Machine-learning estimates, not calculations

Task: estimate the ML-estimated r2SCAN+rVV10 result for I4/mcm Ir3Si(001) on P63/mmc Pt2Si3(10-10).
Answer: work of separation (WoS) 4.07 J m⁻²

Task: estimate the ML-estimated r2SCAN+rVV10 result for cubic TiIr₃(111) on a bcc Ta(111) substrate.
Answer: work of separation (WoS) 5.01 J m⁻²